Surrogate-model predictions

{"compound": "NbRu (101) (P4/mmm) on top of Ag (111) (Fm-3m)", "method": "ML-r²SCAN+rVV10", "work of separation [J/m^2]": 2.88}